Machine-learning estimates, not calculations

{"compound": "wurtzite GaN", "space_group": "P63mc", "system": "B on Ga's site next to Re on Ga's site", "method": "surrogate HSE06", "binding energy (positive if they attract) (Fermi level at the conduction band's bottom) [eV]": 0.29}
{"compound": "zinc-blende GaAs", "space_group": "F-43m", "system": "interstitial Cu next to interstitial Fe", "method": "ML-predicted HSE06", "binding energy (positive if they attract) (between neutral defects) [eV]": 0.32}
{"compound": "HfZrO4 (hafnium zirconium oxide)", "space_group": "Pc", "system": "interstitial H next to a substitutional Ga impurity at the Hf site (H_i–Ga_Hf), atomically ordered alloy", "method": "surrogate HSE06", "binding energy (positive if they attract) (Fermi level at the host's own trapped hole's level) [eV]": 0.11}
{"compound": "rutile (TiO2)", "system": "substitutional W impurity at the Ti site next to a substitutional Hf impurity at the Ti site (W_Ti–Hf_Ti)", "method": "ML-estimated HSE06", "remark": "shallow levels aren't counted", "transition level above valence band (+1/0) [eV]": 3.08}
{"compound": "β-Si3N4", "system": "interstitial Na next to a substitutional Zr impurity at the Si site (Na_i–Zr_Si)", "method": "ML-estimated HSE06", "binding energy (positive if they attract) (Zr_Si(0) + Na_i(+1) → Zr_Si–Na_i(+1)) [eV]": 0.25}
{"compound": "3C-SiC", "space_group": "F-43m", "system": "interstitial Be next to interstitial H", "method": "ML-HSE06", "binding energy (positive if they attract) (Fermi level at mid-gap) [eV]": 0.91}
{"compound": "alpha-quartz SiO2", "space_group": "P3221", "system": "interstitial Cu next to a substitutional Sr impurity at the Si site (Cu_i–Sr_Si)", "method": "surrogate HSE06", "binding energy (positive if they attract) (Sr_Si(-2) + Cu_i(+1) → Sr_Si–Cu_i(-1)) [eV]": 2.97}
{"compound": "zinc-blende InP", "system": "interstitial Fe next to a substitutional B impurity at the In site (Fe_i–B_In)", "method": "ML-predicted HSE06", "remark": "shallow levels aren't counted", "transition level above valence band (+2/+1) [eV]": 0.36}
{"compound": "fluorite-type CaF2", "system": "Ga hopping between interstitial positions, +1 charge state", "method": "estimated r2SCAN", "migration barrier [eV]": 1.17}
{"compound": "zinc-blende SiGe", "system": "Si vacancy next to a substitutional C impurity at the Ge site (V_Si–C_Ge), atomically ordered alloy", "method": "surrogate HSE06", "binding energy (positive if they attract) (Fermi level at the conduction band's bottom) [eV]": 0.3}
{"compound": "baddeleyite (ZrO2)", "system": "interstitial N next to a substitutional Cl impurity at the O site (N_i–Cl_O)", "method": "ML-HSE06", "binding energy (positive if they attract) (Cl_O(+1) + N_i(+3) → Cl_O–N_i(+4)) [eV]": 0.02}
{"compound": "beta-Ga2O3", "space_group": "C2/m", "system": "Mo on Ga's site next to Re on Ga's site", "method": "surrogate HSE06", "binding energy (positive if they attract) (Fermi level at the conduction band's bottom) [eV]": 0.25}
{"compound": "diamond cubic Si", "space_group": "Fd-3m", "system": "interstitial Cr next to a substitutional Ti atom (Cr_i–Ti_Si)", "method": "estimated HSE06", "binding energy (positive if they attract) (Fermi level at the valence band's top) [eV]": 0.34}
{"compound": "h-BN", "space_group": "P63/mmc", "system": "Ga on N's site next to Sc on B's site", "method": "ML-estimated HSE06", "binding energy (positive if they attract) (between neutral defects) [eV]": 1.2}
{"compound": "C", "space_group": "Fd-3m", "system": "interstitial Fe next to a substitutional O atom (Fe_i–O_C)", "method": "ML-predicted HSE06", "binding energy (positive if they attract) (O_C(0) + Fe_i(0) → O_C–Fe_i(0)) [eV]": 4.48}
{"compound": "diamond-cubic Ge", "space_group": "Fd-3m", "system": "interstitial vanadium next to a substitutional In atom", "method": "surrogate HSE06", "binding energy (positive if they attract) (between neutral defects) [eV]": 1.2}